Task: estimate the ML-r2SCAN result for the a-ZrO2/Ca3Ni interface (remark: a learned potential made the glass; this method failed a lab check).
Answer: effective work function 3.6 eV

Q: What does ML-r2SCAN give for crystalline Nb3ZrN4 on amorphous HfO2 with 7 O/nm² between them (remark: a learned potential made the glass; this method failed a lab check)?
A: The effective work function is 4.8 eV.

Task: estimate the ML-r2SCAN result for the a-ZrO2/crystalline W3HfC4 interface, with 7 O/nm² at the interface (remark: a learned potential made the glass; this method failed a lab check).
Answer: effective work function 4.0 eV

Q: What does ML-r2SCAN give for the a-HfSiO4/WSi3 interface (remark: a learned potential made the glass; this method failed a lab check)?
A: The effective work function is 4.4 eV.

Q: What does ML-r2SCAN give for the a-HfSiO4/ZrRh interface (remark: a learned potential made the glass; this method failed a lab check)?
A: The effective work function is 4.0 eV.

Task: estimate the ML-r2SCAN result for the a-HfO2/NbGa interface (remark: a learned potential made the glass; this method failed a lab check).
Answer: effective work function 4.0 eV

Q: What does ML-r2SCAN give for the a-ZrO2/Zr3Ni interface, with 4.5 O/nm² at the interface (remark: a learned potential made the glass; this method failed a lab check)?
A: The effective work function is 3.6 eV.

Q: What does ML-r2SCAN give for the a-SiO2/WSb interface (remark: a learned potential made the glass; this method failed a lab check)?
A: The effective work function is 4.4 eV.

Q: What does ML-r2SCAN give for the a-SiO2/Ru3Al interface (remark: a learned potential made the glass; this method failed a lab check)?
A: The effective work function is 4.3 eV.

Task: estimate the ML-r2SCAN result for the a-ZrO2/HfY interface, with 7 O/nm² at the interface (remark: a learned potential made the glass; this method failed a lab check).
Answer: effective work function 3.5 eV

Task: estimate the ML-r2SCAN result for HfAu on amorphous Al2O3 with 7 O/nm² between them (remark: a learned potential made the glass; this method failed a lab check).
Answer: effective work function 4.2 eV

Task: estimate the ML-r2SCAN result for the a-ZrO2/Os3Ni interface, with 4.5 O/nm² at the interface (remark: a learned potential made the glass; this method failed a lab check).
Answer: effective work function 4.9 eV

Q: What does ML-r2SCAN give for the a-SiO2/Sn3Zn interface (remark: a learned potential made the glass; this method failed a lab check)?
A: The effective work function is 4.2 eV.

Task: estimate the ML-r2SCAN result for Zr on amorphous ZrO2 (remark: a learned potential made the glass; this method failed a lab check).
Answer: effective work function 3.7 eV

Task: estimate the ML-r2SCAN result for the a-HfO2/crystalline AlWN2 interface (remark: a learned potential made the glass; this method failed a lab check).
Answer: effective work function 4.0 eV

Task: estimate the ML-r2SCAN result for the a-SiO2/MoSb interface (remark: a learned potential made the glass; this method failed a lab check).
Answer: effective work function 4.4 eV

Task: estimate the ML-r2SCAN result for CrMn on amorphous ZrO2 with 4.5 O/nm² between them (remark: a learned potential made the glass; this method failed a lab check).
Answer: effective work function 4.4 eV

Task: estimate the ML-r2SCAN result for the a-SiO2/Lu3Mg interface (remark: a learned potential made the glass; this method failed a lab check).
Answer: effective work function 3.3 eV

Task: estimate the ML-r2SCAN result for the a-HfSiO4/crystalline NbTiN2 interface (remark: a learned potential made the glass; this method failed a lab check).
Answer: effective work function 3.9 eV

Task: estimate the ML-r2SCAN result for the a-Al2O3/Pt3Sr interface, with 2 O/nm² at the interface (remark: a learned potential made the glass; this method failed a lab check).
Answer: effective work function 4.2 eV

Task: estimate the ML-r2SCAN result for the a-Al2O3/CdTl interface (remark: a learned potential made the glass; this method failed a lab check).
Answer: effective work function 3.8 eV

Q: What does ML-r2SCAN give for crystalline Ti3HfC4 on amorphous ZrO2 (remark: a learned potential made the glass; this method failed a lab check)?
A: The effective work function is 4.7 eV.

Task: estimate the ML-r2SCAN result for Zn3Fe on amorphous HfO2 (remark: a learned potential made the glass; this method failed a lab check).
Answer: effective work function 3.7 eV

Task: estimate the ML-r2SCAN result for the a-SiO2/IrBe interface (remark: a learned potential made the glass; this method failed a lab check).
Answer: effective work function 4.3 eV